Note: every value here is a machine-learned estimate of the named method's result; none was calculated or measured. Some random noise has been added.

At the estimated r2SCAN+rVV10 level, the relaxed work of adhesion for the Cu3Au(111)-on-Al-terminated Ti2AlN(0001) interface carrying 10.1 atoms/nm² of P (remark: this method has passed no lab check, and failed one on pairs that react) is 1.82 J/m^2.
Estimated HSE06 | the titanium–molybdenum complex (Ti_In–Mo_In) in CuAu-I ordered InGaAs2 (P-4m2, #115, ordered mixed crystal) | binding energy (positive if they attract) (between neutral defects) | about 0.5 eV
The estimated r2SCAN number for the energy of segregation (dopant at the optimal interface site minus dopant in the semiconductor) of a single Cr interstitial at the interface of ScB12 on Si(100) (remark: an idealized interface) is about -2.2 eV.
Note that the estimated HSE06 pair binding energy (neutral pair from neutral constituents, positive = bound) for a vacancy of O next to interstitial C in alpha-SnO (P4/nmm) is 1.6 eV.
Here the dopant segregation energy for the Li (bcc)/SiGe(100) interface with an extra Mn atom between lattice sites (remark: an idealized interface) is given by estimated r2SCAN as about -0.86 eV.
The estimated HSE06 result for the E$_b$ (neutral pair from neutral constituents, positive means attraction) of a scandium interstitial defect complexed with a titanium interstitial defect in zincblende GaSb is 1.1 eV.
For a pair made of Pd at a substitutional site and a Li interstitial defect (Pd(Si)–Li(i)) in diamond cubic elemental silicon, the E_bind for neutral pair from neutral constituents (positive if bound) at the estimated HSE06 level of theory is 2.0 eV.
Property: segregation energy (negative when the best interface site is more stable than a site inside the semiconductor); system: Be substituting for Ge at the junction of Sr5Ge3 and Ge(110) (remark: an idealized interface); estimated r2SCAN value: -0.7 eV.
Entry for Al3Sc(111) on TiSi(001) with N at a dose of 9.9e14 cm^-2 where the two meet (remark: this method has passed no lab check, and failed one on pairs that react): estimated r2SCAN+rVV10 relaxed separation work (lower of the values for leaving the impurity on the film or on the substrate) = about 1.74 J/m^2.
System: the oxygen-oxygen pair ($\mathrm{O_{i}}$–$\mathrm{O_{i}}$) in rutile TiO$_{2}$; functional: estimated HSE06; binding energy E$_{b}$ for neutral pair from neutral constituents (positive = bound): about 0.0 eV.
The entry for Cu3Au(111) deposited over 0.38 ML of O on Ni2Si(101) (remark: this method has passed no lab check, and failed one on pairs that react) records the estimated r2SCAN+rVV10 relaxed work of separation as 1.9 J/m^2.
Our estimated HSE06 estimate of the pairing energy (neutral pair from neutral constituents, positive if bound) for a Ba(Ge)-Hf(Ge) pair in zincblende SiGe (long-range-ordered alloy) is 0.73 eV.
Our estimated r2SCAN estimate of the relaxed work of separation (cost per unit area of detaching the film, with the impurity on the more favourable face) for the Re(0001)/tetragonal zirconia-type HfO2(101) stack with a sheet density of 6.7e14 B atoms per cm² between the layers (remark: not checked against measurements) is 1.2 J/m^2.
In the estimated r2SCAN description of the Ir2Si (Co2Si type)/Ge(100) interface with an interstitial Mo atom (remark: an idealized interface), the interfacial segregation energy (energy at the preferred interface site, taking the semiconductor interior as zero) is -2.6 eV.
The estimated HSE06 result for the binding energy (positive if they attract) (between neutral defects) of the Hf_i–Mo_i center in HfSiO4 (#141) is 1.73 eV.
As for a single Li interstitial at the interface between NbPd3 (relaxed from COD 1538101) and Ge(100) (remark: an idealized interface), the bulk-to-interface transfer energy (dopant energy at the best interface site minus that in the semiconductor) with estimated r2SCAN comes out at -0.8 eV.
For the molybdenum–barium complex (Mo<sub>i</sub>–Ba<sub>Ge</sub>) in diamond-cubic germanium, the binding energy (positive if they attract) (between neutral defects) at the estimated HSE06 level of theory is 2.3 eV.
Within the estimated HSE06 approximation, the binding energy (positive if they attract) (between neutral defects) for Cl substituting for O complexed with an interstitial vanadium atom in beta-gallium oxide (#12) takes the value -1.5 eV.
